# Machine-learning estimates for known or invented materials (not calculations)

1. AuInMgZn2 in Imm2: ML-r²SCAN free-carrier plasma frequency 7.25 eV
2. Al6Ba2La in P6/mmm: ML-r²SCAN free-carrier plasma frequency 2.88 eV
3. MgAg2In3 in P-4m2: ML-r²SCAN free-carrier plasma frequency 7.36 eV
4. GaIn2Na in P4/mmm: ML-r²SCAN free-carrier plasma frequency 8.28 eV